These calculated values have been blurred a little, so none is exact

α-Al2O3, extra, interstitial hydrogen atom beside magnesium replacing an aluminum atom | approximate HSE06 | ε(+2/0) above the valence band maximum: 0.48 eV
diamond cubic Si, Mn_i interstitial | approximate HSE06 | transition level above valence band (+2/+1): 1.1 eV
monoclinic HfO2, nearest-neighbour configuration of an extra Li atom between lattice sites and Zr occupying one Hf site | approximate HSE06 (remark: some electrons of Zr_Hf–Li_i(0) may be the host's own) | +1/0 level relative to the VBM: 5.15 eV
zinc-blende InP, S on the P site paired with an In vacancy | approximate HSE06 (remark: S_P–v_In(+4) can rearrange into a lower defect; the host may rearrange around S_P–v_In(+4); S_P–v_In(+1) can rearrange into a lower defect; S_P–v_In can rearrange into a lower defect; at or just beyond a band edge in HSE06) | energy of the +4/+1 transition above the valence band top: 0.45 eV
wurtzite ZnO, Mg substituting for Zn next to a S_O substitution | approximate HSE06 | +2/0 thermodynamic level (from VBM): -0.47 eV
zinc-blende GaP, nearest-neighbor pair of the Ga vacancy and Te at a P site | approximate HSE06 | thermodynamic charge transition level (-1/-2) from the valence band: 0.81 eV
quartz (SiO2) [P3221], nearest-neighbor pair of N on the O site and a C_Si substitution | approximate HSE06 (remark: C_Si–N_O(+2) has rearranged away from the named sites; the host may rearrange around C_Si–N_O(+1)) | position of the +2/+1 level above the VBM: 1.57 eV
HfZrO4 [Pc], F at a site normally held by O directly beside W on the Hf sublattice, an ordered alloy | approximate HSE06 | +3/+2 level, VBM-referenced: 2.5 eV
4H-SiC, As on Si's site next to interstitial H | approximate HSE06 | transition level above valence band (+2/0): 1.11 eV
bixbyite In2O3 [Ia-3], C atom occupying an O site paired with Hf on the In site | approximate HSE06 (remark: at or just beyond a band edge in HSE06) | (0/-1) level measured from the valence band maximum: 3.18 eV
BN [F-43m], Si on the B sublattice with the Mg-on-B substitution as its nearest neighbour | approximate HSE06 (remark: at or just beyond a band edge in HSE06) | transition level above valence band (0/-2): 6.26 eV
wurtzite AlN [P63mc], Y_Al-V_Al pair | approximate HSE06 (remark: Y_Al–v_Al can rearrange into a lower defect) | location of ε(-1/-2) above the valence band edge: 2.02 eV
monoclinic ZrO2, nearest-neighbour pair of the Cl-on-O substitution and Ta at a site normally held by Zr | approximate HSE06 | transition level above valence band (+1/0): 4.53 eV
β-Si3N4, Al_Si substitution next to substitutional Si on the N sublattice | approximate HSE06 (remark: Al_Si–Si_N(+4) may not be converged) | transition level above valence band (+4/+2): 0 eV
wurtzite GaN [P63mc], Cd substituting for Ga beside a Ca atom occupying a Ga site | approximate HSE06 | ε(+1/0) referenced to the valence band edge: -0.06 eV
zinc-blende GaAs, Be_Ga-V_As complex | approximate HSE06 | +2/0 charge-state transition energy above the VBM: 0.66 eV